compound; symmetry; case; functional; remark; result
Ti2Pt9Zn; P4/mmm; -; ML-r²SCAN; probably metallic, and in good metals electrons carry most of the heat; minimum phonon thermal conductivity 0.88 W/mK
triclinic BeGaAlTeSe3; P1, #1; absolute temperature 300 K; ML-r²SCAN+rVV10; -; heat-capacity-weighted phonon–phonon linewidth in per cent of frequency 0.60
Y3Hf2Nb2Co10Sn3; Fm-3m; -; ML-r²SCAN; -; phonon free energy at 100 K 27.4 meV atom⁻¹
monoclinic Ba3ScAlSb4; Cc, #9; -; ML-r²SCAN; -; atomization energy per atom 3.73 eV atom⁻¹
tetragonal LaPd2GaSi; P4/nmm, #129; -; ML-r²SCAN; -; solar absorptance of an opaque sample 37.8 %
orthorhombic Rh3Bi2; Ibam, #72; -; ML-r²SCAN; -; plasmonic FOM (−Re ε/Im ε) at 633 nm 0.10
monoclinic Cr2OS; P21/m, #11; -; ML-r²SCAN; -; single-crystal elastic constant C12 64 GPa
ErMg; Pm-3m; -; ML-r²SCAN; -; theoretical density 6.13 g/cc
Tl (0001) in contact with B-terminated Mo2B (001); -; -; ML-r²SCAN+rVV10; this method failed a lab check; W_ad (capped at 2γ_metal) 0.93 J m-2
orthorhombic HfTiO4 (hafnium titanate); Cmmm, #65; (010)-oriented surface, from the bulk band edges; ML-r²SCAN; -; CBM depth below vacuum 4.99 eV
orthorhombic Sc4Cr7Pd4W; Cmcm, #63; -; ML-r²SCAN; -; ρ × λ (worst axis) 53 ×10⁻¹⁶ Ω m²
orthorhombic Nb20Ga3Sn6Bi3; Fmm2, #42; -; ML-r²SCAN; -; real relative permittivity (n² − k²) at 633 nm 2.7
monoclinic TlCrP2Se7; C2, #5; -; ML-r²SCAN+rVV10; -; ΔE(VB1–VB2) 0.074 eV
monoclinic BaSrHg2Se4; P2/m, #10; -; ML-r²SCAN+rVV10; -; ω_max 229 1/cm
cubic Eu3Ni4Ga4; I-43m, #217; -; ML-r²SCAN; -; unscreened intraband plasma energy 2.20 eV
SrGaH5; Pnma; at 300 K; ML-r²SCAN; -; wavenumber below which vibrational modes carry 90% of the heat current 132 1/cm